Neural-network predictions for materials that may not exist (not first-principles results).

At the ML-r²SCAN+rVV10 level, the (101) facet of Ag5Ba2Pt3 in Ibam shows a surface energy σ of 1.02 J/m^2.
According to ML-DFT (r2SCAN), the (11-20) facet of CoRu4Sc in P6_3mc has a surface energy σ of 2.43 J/m^2.
According to ML-r²SCAN+rVV10, the (010) surface of Mg2MnS3 in Cc has a surface energy σ of 0.76 J/m^2.
According to ML-DFT (r2SCAN), the (10-11) facet of C2Hf3Sn in P6_3/mmc has a surface energy σ of 2.05 J/m^2.
According to ML-DFT (r2SCAN), the (100) facet of CaMn2O6S2Sr4 in P-4m2 has a surface energy σ of 0.85 J/m^2.
According to ML-DFT (r2SCAN), the (211) facet of P3Y in Pm-3m has a surface energy σ of 0.32 J/m^2.
At the ML-DFT (r2SCAN) level, the (-111) facet of Cu2Hf2O5 in P-1 shows a surface energy σ of 0.84 J/m^2.
At the ML-DFT (r2SCAN) level, the (103) facet of Ni5Si in P4/mmm shows a surface energy σ of 2.20 J/m^2.
At the ML-DFT (r2SCAN) level, the (0001) facet of MnPdRu in P-62m shows a surface energy σ of 1.87 J/m^2.
According to ML-DFT (PBEsol), the (211) facet of GaSbSn2 in I-42d has a surface energy σ of 0.60 J/m^2.
At the ML-DFT (r2SCAN) level, the (001) facet of Cu2NiW in Pmm2 shows a surface energy σ of 2.00 J/m^2.
At the ML-DFT (r2SCAN) level, the (061) surface of Dy2Fe2Y in Cmmm shows a surface energy σ of 1.10 J/m^2.
At the ML-DFT (r2SCAN) level, the (311) surface of Mg2Pd2Au3 in C2/m shows a surface energy σ of 1.09 J/m^2.
At the ML-DFT (r2SCAN) level, the (11-23) facet of Cd4SSe3 in R3m shows a surface energy σ of 0.50 J/m^2.
At the ML-DFT (r2SCAN) level, the (112) facet of GaHoPd5 in P4/mmm shows a surface energy σ of 1.49 J/m^2.
At the ML-DFT (r2SCAN) level, the (101) facet of FGaMn2O11Si4Ta in I4mm shows a surface energy σ of 0.86 J/m^2.